La2MnPt3Si4 in P-4m2, #115 by ML-DFT (r2SCAN) -> elastic constant C44 82.0 GPa
SiTeSe in Pmm2, #25 by ML-r2SCAN+rVV10 -> DOS at E_F with SOC 0.213 per eV per atom
Mg2Cr2Pb3 in R-3m by ML-r2SCAN+rVV10 -> imaginary part of the interband dielectric function at 0.5 eV 43.3
Co5Zr3 in Pmn21 by ML-DFT (r2SCAN) -> mass per unit volume 8.05 g/cc